Machine-learning estimates for materials that may not exist (not first-principles results)

ML-HSE06 with spin–orbit coupling run on Si0.21875Ge0.6875Sn0.09375/Hg0.375Mg0.625S on Si0.21875Ge0.78125(001) (remark: this method failed a lab check) finished: band offset VBM(first layer) − VBM(second layer) = 1.99 eV
ML-HSE06 with spin–orbit coupling run on InAs1−xPx (x = 0.375)/In0.3125Al0.6875As0.9375Sb0.0625 heterojunction on a (110) GaAs0.1875Sb0.8125 substrate (remark: this method failed a lab check) finished: band offset VBM(first layer) − VBM(second layer) = -0.02 eV
ML-HSE06 with spin–orbit coupling run on HgxCd1−xS (x = 0.1875)/In0.3125Ga0.6875As0.9375P0.0625 heterojunction on a (001) GaAs substrate (remark: this method failed a lab check) finished: band offset VBM(first layer) − VBM(second layer) = -1.22 eV
ML-HSE06 with spin–orbit coupling run on Si1−xGex (x = 0.75)/Si1−xGex (x = 0.46875) heterojunction on a (001) Si0.59Ge0.41 substrate (remark: this method failed a lab check) finished: band offset VBM(first layer) − VBM(second layer) = 0.30 eV